# Predictions of a model fitted to DFT for real and hypothetical materials (not first-principles results)

crystal  symmetry  system  method  remark  result
amorphous Sb9Si12Ge8Te71  -  -  an ML model of a learned potential  -  specific mass 5.16 g cm⁻³
Al0.5625Ga0.4375Sb/In0.5625Al0.4375As on InAs(001)  -  -  ML-HSE06+SOC  this method failed a lab check  valence band offset (first layer relative to the second layer) 0.51 eV
ZnInGaTeSe3  No. 1  tellurium diffusion via vacancies, ion charge: 2, path: the easiest  ML-r2SCAN+rVV10 on a learned potential's paths  -  migration barrier 1.49 eV
crystalline AuPt/HfSiO4, with 7 O/nm² at the interface  -  -  ML-r2SCAN  a learned potential made the glass  W_sep (unrelaxed) 1.29 J/m^2
TbSc14CuNi6  No. 204  -  ML-PBEsol  -  bulk modulus B_0 77 GPa
As4AgInAl2  No. 87  -  ML-r2SCAN  -  predicted bandgap 0.00 eV
Co (cobalt)  No. 194  Ba as a dilute alloying solute  ML-r2SCAN  -  heat of solution with respect to the pure elemental solute 5.78 eV
MgTi3N4  No. 221  -  ML-HSE06  -  predicted bandgap 0.00 eV
Zn(0001)/SnTe(110) interface  -  -  ML-r2SCAN+rVV10  this method failed a lab check  work of separation (WoS) 0.58 J/m^2
Rb3CuO2  No. 14  -  ML-r2SCAN, without spin-orbit coupling, over all directions  -  average electron effective mass 0.63 m_e
amorphous Ni74Hf26 oxynitride with 8% N  -  -  ML-r2SCAN with HSE06's shift  a learned potential made the glass; this method failed a lab check  predicted band gap energy by the Tauc method 3.88 eV
glassy Si0.78Ta0.22O1.78N0.22  -  -  ML-HSE06  a learned potential made the glass  predicted energy gap including band tails 3.93 eV
Be(0001)/MoB2(01−12) stack  -  -  ML-r2SCAN+rVV10  this method failed a lab check  interfacial cleavage energy 3.27 J/m^2
Lu2Cr7P9  R-3  -  ML-r2SCAN, quasi-harmonic to first order  -  mean linear thermal expansion coefficient at 300 K from r2SCAN 9.5 ppm/°C
Ba3SrRu2O9  No. 163  -  ML-r2SCAN  -  predicted bandgap 1.46 eV
Y3Si5/4H-SiC(000-1) contact  -  -  ML-r2SCAN with HSE06 band edges  this method failed a lab check  Φ_Bn 2.08 eV